# Estimates from a network trained on simulations for materials that may not exist (not simulated directly)

Calculations on an amorphous SiO2–HfO2 dielectric stack incorporating a layer of Ti–P–O with cation fractions of 75% Ti and 25% P with ML-r2SCAN meta-GGA (remark: a learned potential made the glass; this method failed a lab check; the HfO2 is largely crystalline) yield a threshold voltage shift ΔVth of -0.207 V. Calculations on an amorphous SiO2–HfO2 dielectric stack incorporating a layer of P–Pb–O with cation fractions of 75% P and 25% Pb with ML-r2SCAN meta-GGA (remark: a learned potential made the glass; this method failed a lab check; the HfO2 is largely crystalline) yield a threshold voltage shift ΔVth of -0.700 V. With ML-r2SCAN meta-GGA, we obtain for amorphous SiO2/HfO2 with an oxide layer of 75% Sm and 25% Ba (remark: a learned potential made the glass; this method failed a lab check; the HfO2 is largely crystalline) a threshold voltage shift ΔVth of -0.791 V. With ML-r2SCAN meta-GGA, we obtain for an amorphous SiO2–HfO2 dielectric stack incorporating a layer of Po–Ti–O with cation fractions of 50% Po and 50% Ti (remark: a learned potential made the glass; this method failed a lab check; the HfO2 is largely crystalline) a threshold voltage shift ΔVth of -0.741 V. Calculations on an amorphous SiO2–HfO2 dielectric stack incorporating a layer of Gd–Ca–O with cation fractions of 75% Gd and 25% Ca with ML-r2SCAN meta-GGA (remark: a learned potential made the glass; this method failed a lab check; the HfO2 is largely crystalline) yield a threshold voltage shift ΔVth of -0.592 V. With ML-r2SCAN meta-GGA, we obtain for amorphous SiO2/HfO2 with an oxide layer of 50% Ce and 50% Ta (remark: a learned potential made the glass; this method failed a lab check; the HfO2 is largely crystalline) a threshold voltage shift ΔVth of -0.438 V. With ML-r2SCAN meta-GGA, we obtain for a-SiO2/(Ce,Yb)Ox/a-HfO2 (interlayer with Ce:Yb = 50:50 and 3.6×10¹⁴ cations cm⁻²) (remark: a learned potential made the glass; this method failed a lab check; the HfO2 is largely crystalline) a threshold voltage shift ΔVth of -0.345 V. With ML-r2SCAN meta-GGA, we obtain for an amorphous SiO2–HfO2 dielectric stack incorporating a layer of Zr–Ta–O with cation fractions of 75% Zr and 25% Ta (remark: a learned potential made the glass; this method failed a lab check; the HfO2 is largely crystalline) a threshold voltage shift ΔVth of -0.100 V. With ML-r2SCAN meta-GGA, we obtain for an amorphous SiO2–HfO2 dielectric stack incorporating a layer of B–Ti–O with cation fractions of 75% B and 25% Ti (remark: a learned potential made the glass; this method failed a lab check; the HfO2 is largely crystalline) a threshold voltage shift ΔVth of -0.097 V. With ML-r2SCAN meta-GGA, we obtain for amorphous SiO2/HfO2 with an oxide layer of 50% W and 50% V, at 3.6×10¹⁴ cations/cm² (remark: a learned potential made the glass; this method failed a lab check; the HfO2 is largely crystalline) a threshold voltage shift ΔVth of -0.221 V. With ML-r2SCAN meta-GGA, we obtain for an amorphous SiO2–HfO2 dielectric stack incorporating a layer of Sc–V–O with cation fractions of 50% Sc and 50% V (remark: a learned potential made the glass; this method failed a lab check; the HfO2 is largely crystalline) a threshold voltage shift ΔVth of -0.157 V. Calculations on an amorphous SiO2–HfO2 dielectric stack incorporating a layer of Nb–Y–O with cation fractions of 50% Nb and 50% Y with ML-r2SCAN meta-GGA (remark: a learned potential made the glass; this method failed a lab check; the HfO2 is largely crystalline) yield a threshold voltage shift ΔVth of -0.198 V. With ML-r2SCAN meta-GGA, we obtain for an amorphous SiO2–HfO2 dielectric stack incorporating a layer of Ti–Ca–O with cation fractions of 75% Ti and 25% Ca (remark: a learned potential made the glass; this method failed a lab check; the HfO2 is largely crystalline) a threshold voltage shift ΔVth of -0.266 V. With ML-r2SCAN meta-GGA, we obtain for an amorphous SiO2–HfO2 dielectric stack incorporating a layer of Li–Ba–O with cation fractions of 75% Li and 25% Ba (remark: a learned potential made the glass; this method failed a lab check; the HfO2 is largely crystalline) a threshold voltage shift ΔVth of -1.066 V. Calculations on amorphous SiO2/HfO2 with an oxide layer of 75% Tb and 25% Mg with ML-r2SCAN meta-GGA (remark: a learned potential made the glass; this method failed a lab check; the HfO2 is largely crystalline) yield a threshold voltage shift ΔVth of -0.408 V. Calculations on amorphous SiO2/HfO2 with an oxide layer of 75% Ra and 25% Sr with ML-r2SCAN meta-GGA (remark: a learned potential made the glass; this method failed a lab check; the HfO2 is largely crystalline) yield a threshold voltage shift ΔVth of -1.187 V.